Compound; Symmetry; Method; Interband part of Im ε(ω) at a photon energy of 1.5 eV
LaAg3Ga; I4mm, tetragonal; ML-r2SCAN; 20.0
TiTa2B6; P6/mmm, hexagonal; ML-r2SCAN; 17.6
Zr3HgRu4; Pmmm, orthorhombic; ML-r2SCAN; 22.6
La3AgMn3Ge2; P-62m, hexagonal; ML-r2SCAN; 23.6